Surrogate-model predictions

When a face-centered cubic Pd(110)/Nowotny–Juza LiZnP(110) junction is calculated with ML-predicted r²SCAN+rVV10 (remark: this method failed a lab check: work of separation), the work per unit area to separate the interface into two free surfaces is 2.79 J/m2.

We ran ML-predicted r²SCAN+rVV10 on AgMg(110) on a NbB(010) substrate (remark: this method has passed no lab check, and failed one on pairs that react) and found that its reversible work per unit area to separate the interface into two free surfaces is 2.61 J/m2.

We ran ML-predicted r²SCAN+rVV10 on a tetragonal TiAl(101)/cubic LaRh2(110) junction and found that its work per unit area to separate the interface into two free surfaces is 3.62 J/m2.

We ran ML-predicted r²SCAN+rVV10 on CoAl(110) on a CaTiO3(001) substrate (remark: this method failed a lab check: a work of adhesion's change between two substrates) and found that its reversible work per unit area to separate the interface into two free surfaces is 1.09 J/m2.

When a cubic YPt3(100)/cubic Ge(111) junction is calculated with ML-predicted r²SCAN+rVV10 (remark: this method failed a lab check: work of separation), the work per unit area to separate the interface into two free surfaces is 3.03 J/m2.

When Pm-3n Nb3Pt(100) on Fm-3m LaS(100) is calculated with ML-predicted r²SCAN+rVV10, the work per unit area to separate the interface into two free surfaces is 2.18 J/m2.

We ran ML-predicted r²SCAN+rVV10 on Fd-3m MgSc2S4(100) on Fd-3m Ca2Ta2O7(100) and found that its work per unit area to separate the interface into two free surfaces is 1.89 J/m2.

When a delafossite PtCoO2(0001)/cubic RbCl(100) junction is calculated with ML-predicted r²SCAN+rVV10 (remark: this method failed a lab check: work of separation), the work per unit area to separate the interface into two free surfaces is 0.86 J/m2.

We ran ML-predicted r²SCAN+rVV10 on P63/mmc Ti2InN(0001) on P-6m2 WC(10-11) and found that its work per unit area to separate the interface into two free surfaces is 5.15 J/m2.

We ran ML-predicted r²SCAN+rVV10 on a cubic TmAu(110)/WC-type ZrTe(10-10) junction and found that its work per unit area to separate the interface into two free surfaces is 1.4 J/m2.

When R3m GeTe(11-20) on I-42d CuAlTe2(110) is calculated with ML-predicted r²SCAN+rVV10, the work per unit area to separate the interface into two free surfaces is 0.74 J/m2.

We ran ML-predicted r²SCAN+rVV10 on a trigonal Ag2F(10-10)/cubic FeNi3(110) junction and found that its work per unit area to separate the interface into two free surfaces is 2.3 J/m2.

When a cubic SiC2N4(110)/orthorhombic Ag2GeO3(001) junction is calculated with ML-predicted r²SCAN+rVV10, the work per unit area to separate the interface into two free surfaces is 0.73 J/m2.

When a ζ-Fe2N-type W2C(010)/tetragonal Sr2ZnN2(110) junction is calculated with ML-predicted r²SCAN+rVV10 (remark: this method failed a lab check: work of separation), the work per unit area to separate the interface into two free surfaces is 3.24 J/m2.

When a Fe2P-type Pd2Si(10-10)/orthorhombic ZrSi(001) junction is calculated with ML-predicted r²SCAN+rVV10, the work per unit area to separate the interface into two free surfaces is 3.19 J/m2.

We ran ML-predicted r²SCAN+rVV10 on a tetragonal ZnGeAs2(101)/tetragonal MnO2(110) junction and found that its work per unit area to separate the interface into two free surfaces is 1.15 J/m2.